* HoZn2Cr3InS10 [Pnma]: ML-r²SCAN and HSE06 static dielectric constant 13
* La₃Ca₁₁IN₁₀ [P-3c1, trigonal]: ML-r²SCAN and r²SCAN+rVV10 static dielectric constant 28
* TiGeO₃ [R-3, rhombohedral]: ML-r²SCANh static dielectric constant 24
* TaMg₂LaO₆ [P2₁, monoclinic]: ML-r2SCAN meta-GGA static dielectric constant 22
* BeMgS₂ [I-42d, tetragonal]: ML-HSEsol static dielectric constant 7
* CdMg₂Se₃ [Cc, monoclinic]: ML-r²SCANh static dielectric constant 7
* LiTm2AsO6 [P21/c]: ML-r2SCAN meta-GGA static dielectric constant 16
* MgSrGe₂O₆ [C2/c, monoclinic]: ML-r2SCAN meta-GGA static dielectric constant 9
* TiGeO₄ [C2/m, monoclinic]: ML-r²SCANh static dielectric constant 24
* GaVO3 [P-1]: ML-r²SCAN+U and HSE06 static dielectric constant 14
* EuK₅SeO₅ [I4₁/amd, tetragonal]: ML-PBEsol+U static dielectric constant 11
* Sr₄MgC₄N₈F₂ [P2₁/c, monoclinic]: ML-r2SCAN meta-GGA static dielectric constant 10